Learned estimates of DFT results for materials that may not exist (not simulated directly).

When Al2Ag(321) surface (#140) is calculated with ML-DFT (r2SCAN), the work function is 4.23 eV.
When MnCsSb (#129) (300 K) is calculated with ML-r2SCAN+rVV10, the κ_L (isotopically pure) is 2.65 W/(m K).
We ran ML-DFT (r2SCAN) on GaMnPo2(112) surface (#129) and found that its work function is 4.42 eV.
When ScCdCl5(110) surface (#15) is calculated with ML-DFT (r2SCAN), the IP is 8.16 eV.
When Ag6SrSb2(210) surface (#123) is calculated with ML-r2SCAN+rVV10, the work function is 4.05 eV.
We ran ML-DFT (PBEsol) on Zr3SrO (Cmcm) and found that its estimated energy gap is 0.00 eV.
We ran ML-DFT (r2SCAN) on Pb3VLiNa2O7 (#11) (remark: without LO-TO splitting) and found that its maximum zone-center phonon frequency (no LO-TO splitting) is 835 cm⁻¹.
When the (021) surface of InGaS3 (Cc) is calculated with ML-DFT (PBEsol), the surface energy is 0.47 J m-2.
We ran ML-r2SCAN+rVV10 with HSE06 band edges on CuPd(110) on top of KMgF3(110) and found that its electron injection barrier is 3.88 eV.
We ran ML-DFT (r2SCAN) on LaGeGaO5 (#144) and found that its high-frequency relative permittivity is 3.61.
When RbCsO (#64) is calculated with ML-G0W0 with spin-orbit coupling, the estimated energy gap is 3.04 eV.
When Pb2Bi2Ni2S7 (#1) is calculated with ML-DFT (r2SCAN), the r2SCAN electronic dielectric constant is 13.0.
We ran ML-r2SCAN+rVV10 on cubic Na2S(111) on a rhombohedral Ba2NF(01-12) substrate, lattice match 2 (remark: this method failed a lab check) and found that its work of separation is 0.48 J m-2.
We ran ML-DFT (r2SCAN) on Ir5MgSc6(110) surface (#71) and found that its surface energy is 1.72 J m-2.
When KTaO3/KTa0.25Nb0.75O3 (substrate: K0.5Na0.5NbO3(001)) is calculated with an ML model of a dielectric-dependent hybrid+SOC (remark: this method failed a lab check), the band offset CBM(second layer) − CBM(first layer) is -0.59 eV.
We ran ML-DFT (r2SCAN) on Be2Rb2Si3O9 (#14) and found that its shear modulus of elasticity is 41.9 GPa.
We ran ML-DFT (r2SCAN) on Cu5S4(111) surface (#121) and found that its surface energy is 0.51 J m-2.
When Pd3B on a Ge(111) substrate is calculated with ML-DFT (r2SCAN), the interfacial energy γ is -0.03 J m-2.
We ran ML-hybrid DFT (HSE06) on a-S48Ga52 (remark: a learned potential made the glass) and found that its estimated gap without tail states is 2.81 eV.
We ran ML-DFT (r2SCAN) on Cr2BiLiO8 (#119) and found that its m_h is 2.23 m₀.
We ran ML-HSE06+SOC on Ge0.90625Sn0.09375/InAs0.625P0.375 on InP(001) (remark: this method failed a lab check) and found that its band offset VBM(first layer) − VBM(second layer) is 0.68 eV.
When PdAuF6 (#2) (300 K) is calculated with ML-DFT (r2SCAN), the κ_L (isotopically pure) is 2.93 W/(m K).
We ran ML-DFT (r2SCAN) on amorphous In54Si30Ga16 oxide (remark: a learned potential made the glass) and found that its ε_s is 11.2.
When LuSi3Be4Ge4(0001) surface (#187) is calculated with ML-DFT (PBEsol), the surface energy is 0.87 J m-2.
We ran ML-DFT (r2SCAN) on PtBi on AlAs(110) and found that its interfacial energy γ is 0.55 J m-2.
When a-Si0.54Al0.29Y0.17O0.742N0.685 is calculated with ML-r2SCAN+rVV10 (remark: a learned potential made the glass), the mass density is 3.40 g/cm^3.
We ran ML-DFT (r2SCAN) on Ho2Mg2In (P4/mbm) and found that its K_0 is 51.6 GPa.
We ran ML-HSE06+SOC on In0.0625Al0.5Ga0.4375As/GaAs (substrate: AlAs0.75P0.25(001)) (remark: this method failed a lab check) and found that its band offset CBM(second layer) − CBM(first layer) is -0.27 eV.
When CdS/MgS (substrate: InP0.9375Sb0.0625(001)) is calculated with ML-HSE06+SOC (remark: this method failed a lab check), the band offset CBM(second layer) − CBM(first layer) is 1.44 eV.
When Eu on Ga2AsSb(110) is calculated with ML-DFT (r2SCAN), the interfacial energy γ is -2.85 J m-2.
We ran ML-DFT (r2SCAN) on B2MoO6 (#160) and found that its estimated energy gap is 3.27 eV.
We ran ML-r2SCAN+rVV10 with HSE06 band edges on the monolayer TiS3/Ga(010) interface (remark: this method failed a lab check) and found that its electron injection barrier is 0.18 eV.